Estimates for ideal, clean interfaces

Formula; Theory; Remark; Interfacial work of separation [J/m^2]
perovskite GdGaO3(001) deposited on rhombohedral InF3(01-12); ML-r2SCAN+rVV10; -; 2.09
monoclinic Cu2GeS3(010) deposited on cubic PbSe(110); ML-r2SCAN+rVV10; -; 0.53
hexagonal TaSi2(0001) deposited on pyrite-type PdSb2(111); ML-r2SCAN+rVV10; -; 3.01
cubic GaP(110) deposited on cubic KBr(100); ML-r2SCAN+rVV10; -; 0.23
AlB2-type YSi2(10-11) deposited on orthorhombic NiGe(001); ML-r2SCAN+rVV10; -; 2.06
cubic AlSb(110) deposited on cubic TbNiSb(110); ML-r2SCAN+rVV10; -; 1.74
cubic LuRh2(111) deposited on cubic InSb(111)A; ML-r2SCAN+rVV10; this method failed a lab check: work of separation; 2.43
antifluorite Li2O(111) deposited on monoclinic Nb2O5(100); ML-r2SCAN+rVV10; -; 0.97
rhombohedral Ti5Al2C3(0001) deposited on cubic Laves phase HfMo2(110); ML-r2SCAN+rVV10; -; 3.98
orthorhombic GeAsSe(001) deposited on scheelite-type CaZnF4(001); ML-r2SCAN+rVV10; -; 0.38
AlB2-type YSi2(11-20) deposited on hexagonal Mg(10-10); ML-r2SCAN+rVV10; -; 1.26
Mg(0001) on MgO(110) (rock salt structure); ML-r2SCAN+rVV10; this method failed a lab check: a work of adhesion's change between two substrates; 1.49
CuPd(110) on ZrC(110) (rock salt structure); ML-r2SCAN+rVV10; this method has passed no lab check, and failed one on pairs that react; 3.93
CsCl-type TbZn(100) deposited on trigonal CdAs2O6(10-10); ML-r2SCAN+rVV10; this method failed a lab check: work of separation; 5.45
Im-3m Nb(110) on P63/mmc Zr2N2S(0001); ML-r2SCAN+rVV10; this method failed a lab check: work of separation; 3.28
P21/c MoO2(100) on P63/mmc MoSe2(0001); ML-r2SCAN+rVV10; this method failed a lab check: work of separation; 0.53
P-6m2 NbN(10-10) on Fm-3m Xe(110); ML-r2SCAN+rVV10; this method failed a lab check: work of separation; 0.23
rhombohedral Ti8C5(0001) deposited on orthorhombic CaH2(001); ML-r2SCAN+rVV10; this method failed a lab check: work of separation; 2.05
hexagonal NbB2(10-11) deposited on hexagonal Sc2O2S(0001); ML-r2SCAN+rVV10; this method failed a lab check: work of separation; 0.86
FeB-type ZrGe(010) deposited on orthorhombic PtSi(011); ML-r2SCAN+rVV10; -; 2.8
β-MoTe2(001) deposited on orthorhombic W2C(101); ML-r2SCAN+rVV10; -; 1.96
orthorhombic Fe3Al2Si4(010) deposited on hexagonal Pd2Si(10-10); ML-r2SCAN+rVV10; -; 3.51
monoclinic ScNbO4(010) deposited on monoclinic InNbO4(010); ML-r2SCAN+rVV10; -; 2.03
bcc Nb(110) deposited on orthorhombic Ag5SbS4(010); ML-r2SCAN+rVV10; this method failed a lab check: work of separation; 3.02